Output of a DFT surrogate for materials that may not exist:

[ML-r2SCAN meta-GGA] Ca4P6N12Te [P63mc, no. 186], (11-20)-oriented surface: VBM depth below vacuum = 4.54 eV
[ML-r2SCAN meta-GGA] Sr3GeO4 [P21/m], (001) surface: VBM depth below vacuum = 3.70 eV
[ML-r²SCAN+rVV10] Ba3Ca3As4P2 [P-62m, no. 189], (20-21)-oriented surface: VBM depth below vacuum = 3.03 eV
[ML-r²SCAN+U] NbVMoO6 [C2/c], (001) surface: VBM depth below vacuum = 5.06 eV
[ML-r2SCAN meta-GGA] Hg3ZnS4 [I-42m], (001) surface: VBM depth below vacuum = 5.77 eV
[ML-r2SCAN meta-GGA] C2H5IN6PbS [P21/c], (100) surface: VBM depth below vacuum = 6.01 eV
[ML-r²SCAN+rVV10] Al6TeO12 [R-3, no. 148], (0001)-oriented surface: VBM depth below vacuum = 7.47 eV
[ML-r2SCAN meta-GGA] lutetium orthoborate (LuBO3) [C2/c, no. 15], (010)-oriented surface: VBM depth below vacuum = 6.48 eV
[ML-r2SCAN meta-GGA] MgBe2S3 [Cmc21], (100) surface: VBM depth below vacuum = 7.00 eV
[ML-r2SCAN meta-GGA] Np(P2S6)2 [I41/a, no. 88], (101)-oriented surface: VBM depth below vacuum = 6.59 eV
[ML-r2SCAN meta-GGA] silver aluminum ditelluride (AgAlTe2) [P-4m2, no. 115], (001)-oriented surface: VBM depth below vacuum = 4.83 eV
[ML-r²SCAN+rVV10] Ge2TeBr2 [R-3m, no. 166], (0001)-oriented surface: VBM depth below vacuum = 5.80 eV
[ML-r2SCAN meta-GGA] cesium lithium scandium fluoride (Cs2LiScF6) [Fm-3m, no. 225], (111)-oriented surface: VBM depth below vacuum = 7.12 eV
[ML-r²SCAN+U+rVV10] strontium cadmium nickel oxide (Sr23CdNi24O72) [Cm, no. 8], (010)-oriented surface: VBM depth below vacuum = 4.73 eV
[ML-r²SCAN+rVV10] Al9V2PO21 [P-1, no. 2], (11-1)-oriented surface: VBM depth below vacuum = 7.44 eV
[ML-r2SCAN meta-GGA] Al4SnO8 [C2/m], (110) surface: VBM depth below vacuum = 7.00 eV
[ML-r2SCAN meta-GGA] scandium samarium selenide (ScSmSe3) [P3m1, no. 156], (02-21)-oriented surface (remark: 4f levels left out): VBM depth below vacuum = 5.80 eV
[ML-r²SCAN+rVV10] rubidium zinc sulfide (Rb6ZnS4) [C2, no. 5], (10-1)-oriented surface: VBM depth below vacuum = 2.70 eV
[ML-r2SCAN meta-GGA] DyTiO4At [I-4m2, no. 119], (001)-oriented surface (remark: 4f levels left out): VBM depth below vacuum = 5.98 eV
[ML-r2SCAN meta-GGA] TiP2O6F2 [P-3, no. 147], (0001)-oriented surface: VBM depth below vacuum = 8.68 eV
[ML-r2SCAN meta-GGA] calcium metavanadate (CaV2O6) [P-3, no. 147], (0001)-oriented surface: VBM depth below vacuum = 7.69 eV
[ML-r2SCAN meta-GGA] calcium yttrium oxide (Ca2Y2O5) [P21/m, no. 11], (100)-oriented surface: VBM depth below vacuum = 4.91 eV
[ML-r2SCAN meta-GGA] YLuSi2O6 [P-31m, no. 162], (2-1-11)-oriented surface: VBM depth below vacuum = 5.33 eV
[ML-r²SCAN+U+rVV10] Co3CuAgPdO8 [Imma, no. 74], (101)-oriented surface: VBM depth below vacuum = 4.96 eV
[ML-r²SCAN+rVV10] C4H10I3NOPb [P212121, no. 19], (001)-oriented surface: VBM depth below vacuum = 5.94 eV
[ML-r²SCAN+U] strontium molybdate(VI) (SrMoO4) [I41/a, no. 88], (001)-oriented surface: VBM depth below vacuum = 7.47 eV
[ML-r²SCAN+rVV10] germanium(II) selenide (GeSe) [Pnma, no. 62], (210)-oriented surface: VBM depth below vacuum = 5.16 eV
[ML-r2SCAN meta-GGA] cerium magnesium zirconium nitride (CeMgZr3N6) [R3m, no. 160], (11-20)-oriented surface: VBM depth below vacuum = 4.00 eV
[ML-r²SCAN+rVV10] sodium lithium bismuth chloride (Na2LiBiCl6) [Fm-3m, no. 225], (111)-oriented surface: VBM depth below vacuum = 6.74 eV
[ML-r2SCAN meta-GGA] lead titanium niobium oxide (Pb4Ti2Nb2O13) [C2221, no. 20], (111)-oriented surface: VBM depth below vacuum = 5.90 eV
[ML-r²SCAN+rVV10] Sr2InS4 [P-1], (100) surface: VBM depth below vacuum = 5.11 eV
[ML-r2SCAN meta-GGA] monocalcium silicate (CaSiO3) [P21/c, no. 14], (001)-oriented surface: VBM depth below vacuum = 6.20 eV